These calculated values have been blurred a little, so none is exact

compound, space group, system, method, result
4H-SiC, -, Ge interstitial carrying total charge +2, approximate HSE06, long-range migration barrier (within the (0 0 1) plane) 2.06 eV
monoclinic HfO2, P21/c, Al on Hf's site next to Zr on Hf's site, approximate HSE06, binding energy (positive if they attract) (Fermi level at the conduction band's bottom) -0.2 eV